Surrogate-model predictions

estimated r²SCAN+rVV10 gives FeAl₃Si₂ (001) [Pbcn] covered by Ni₂In₃ (011̄1) [P3̄m1] a work per unit area to separate the interface into two free surfaces of 2.41 J/m2. estimated r²SCAN+rVV10 gives Pb₂ZrTiO₆ (110) [I4mm] [perovskite (100)] covered by Mo₂N (100) [I4₁/amd] (remark: this method failed a lab check: work of separation) a work per unit area to separate the interface into two free surfaces of 2.68 J/m2. estimated r²SCAN+rVV10 predicts that Im-3m Ir3Ge7(100) on Pm-3m ScPd3(100) has a work per unit area to separate the interface into two free surfaces of 2.97 J/m2. estimated r²SCAN+rVV10 predicts that RbAu (110) [Pm3̄m] covered by CaIn₂P₂ (0001) [P6₃/mmc] has a work per unit area to separate the interface into two free surfaces of 1.2 J/m2. estimated r²SCAN+rVV10 gives NaBr (100) [Fm3̄m] covered by PtGe (001) [Pnma] (remark: this method failed a lab check: work of separation) a work per unit area to separate the interface into two free surfaces of 0.29 J/m2. estimated r²SCAN+rVV10 gives R-3m As(0001) on P212121 KAs(010) (remark: this method failed a lab check: work of separation) a work per unit area to separate the interface into two free surfaces of 0.32 J/m2. estimated r²SCAN+rVV10 gives ZnSe (110) [F4̄3m] covered by YRh₂ (100) [Fd3̄m] (remark: this method failed a lab check: work of separation) a work per unit area to separate the interface into two free surfaces of 1.54 J/m2. estimated r²SCAN+rVV10 gives Cu₂CdSnTe₄ (001) [I4̄2m] covered by Ni₂Si (101) [Pnma] (remark: this method failed a lab check: work of separation) a work per unit area to separate the interface into two free surfaces of 1.5 J/m2. estimated r²SCAN+rVV10 gives the interface between Zr (0001) and IrO₂ (110) (remark: this method has passed no lab check, and failed one on pairs that react) a reversible work per unit area to separate the interface into two free surfaces of 6.06 J/m2. estimated r²SCAN+rVV10 predicts that SrCl₂ (111) [Fm3̄m] covered by PdP₂O₆ (210) [Pmna] has a work per unit area to separate the interface into two free surfaces of 1.04 J/m2. estimated r²SCAN+rVV10 gives CdAs₂ (100) [I4₁22] covered by Nb₂AlC (0001) [P6₃/mmc] (remark: this method failed a lab check: work of separation) a work per unit area to separate the interface into two free surfaces of 3.17 J/m2. estimated r²SCAN+rVV10 predicts that Pm-3m PdCu3(100) on Cmcm ZrSi2(010) has a work per unit area to separate the interface into two free surfaces of 4.36 J/m2. estimated r²SCAN+rVV10 predicts that Pd₂₀Te₇ (112̄0) [R3̄] covered by ScSe (100) [Fm3̄m] has a work per unit area to separate the interface into two free surfaces of 1.9 J/m2. estimated r²SCAN+rVV10 gives WC (112̄0) [P6̄m2] covered by V₂B₃ (010) [Cmcm] a work per unit area to separate the interface into two free surfaces of 5.61 J/m2. estimated r²SCAN+rVV10 gives Nb₅N₆ (0001) [P6₃/mcm] covered by W₂C (010) [Pbcn] a work per unit area to separate the interface into two free surfaces of 2.79 J/m2. estimated r²SCAN+rVV10 predicts that Ti (0001) [P6₃/mmc] covered by Sc₅Ge₃ (101̄0) [P6₃/mcm] has a work per unit area to separate the interface into two free surfaces of 3.6 J/m2. estimated r²SCAN+rVV10 gives AlAs (110) [F4̄3m] covered by Ca₃WO₆ (010) [P2₁/c] a work per unit area to separate the interface into two free surfaces of 1.86 J/m2. estimated r²SCAN+rVV10 predicts that InSb (110) [F4̄3m] covered by K₃AuO (110) [Pm3̄m] has a work per unit area to separate the interface into two free surfaces of 0.55 J/m2. estimated r²SCAN+rVV10 predicts that Ti₃Al (0001) [P6₃/mmc] covered by TaSb₂ (001) [C2/m] has a work per unit area to separate the interface into two free surfaces of 3.57 J/m2. estimated r²SCAN+rVV10 gives SrAgP (101̄0) [P6₃/mmc] covered by Ta₄N₅ (100) [I4/m] (remark: this method failed a lab check: work of separation) a work per unit area to separate the interface into two free surfaces of 1.05 J/m2. estimated r²SCAN+rVV10 gives WC (112̄0) [P6̄m2] covered by YP (100) [Fm3̄m] a work per unit area to separate the interface into two free surfaces of 2.22 J/m2. estimated r²SCAN+rVV10 predicts that Mo₃Ge (110) [Pm3̄n] covered by TaIr₃ (110) [Pm3̄m] has a work per unit area to separate the interface into two free surfaces of 6.22 J/m2. estimated r²SCAN+rVV10 predicts that I4/mcm Mo5Si3(100) on P42/mnm Bi2MgO6(100) (remark: this method failed a lab check: work of separation) has a work per unit area to separate the interface into two free surfaces of 5.14 J/m2. estimated r²SCAN+rVV10 predicts that Pnma Ru2Si(010) on Fm-3m LaMg3(110) has a work per unit area to separate the interface into two free surfaces of 3.17 J/m2.